Estimated by a model fitted to DFT

According to ML-estimated r2SCAN+rVV10, a C15 HfMo2(110)/WC-type molybdenum phosphide (10-11) junction has a W_sep of 4.7 J/m².

At the ML-estimated r2SCAN+rVV10 level, a tetragonal tin(110)/monoclinic alumina(100) junction (remark: this method failed a lab check: work of separation) shows a W_sep of 0.3 J/m².

According to ML-estimated r2SCAN+rVV10, AgMg(110) on B-ended VB2(0001) (aluminium diboride structure) (remark: this method has passed no lab check, and failed one on pairs that react) has a W_sep of 2.7 J/m².

According to ML-estimated r2SCAN+rVV10, a monoclinic Sr2Ru3O10(100)/trigonal zirconium disulfide (0001) junction (remark: this method failed a lab check: work of separation) has a W_sep of 0.4 J/m².